crystal, space group, system, functional, result
In, I4/mmm, dilute Ge solute, ML-r2SCAN, dissolution energy from the elemental solute 0.7 eV
hexagonal RaBa7Ge16O40, "P-62c, hexagonal", -, ML-HSE06, high-frequency dielectric constant ε_∞ 3.1